# Values estimated by a neural network

According to ML-r2SCAN, La3ZrAs4 in Pmn21 has a ħω_p of 1.93 eV. At the ML-r2SCAN+rVV10 with HSE06 band edges level, the Sn(100)/GeO2(101) (rutile type) interface shows an electron injection barrier of 0.61 eV. According to ML-r2SCAN+U, SrNiF4 in P21/c has a formation energy from the elements of -3.28 eV per atom. According to ML-r2SCAN, Ba2SrSO6 in Fm-3m has a formation energy from the elements of -2.59 eV per atom. At the ML model of a dielectric-dependent hybrid with spin–orbit coupling level, β-In0.25Ga1.75O3/β-Al1.25In0.5Ga0.25O3 on β-In0.25Ga1.75O3(010) (remark: this method failed a lab check) shows a VBO (β-In0.25Ga1.75O3 − β-Al1.25In0.5Ga0.25O3) of 0.12 eV. At the ML-r2SCAN+D3 level, a-Ga12Ge8Se80 (remark: a learned potential made the glass) shows an energy of formation per atom of -0.16 eV per atom. At the ML-r2SCAN with HSE06 band edges level, the HfOs/InP(110) interface (remark: this method failed a lab check) shows an electron injection barrier of 0.25 eV. According to ML-r2SCAN, As(SeO3)Cl in P212121 has a static dielectric constant κ of 7.5.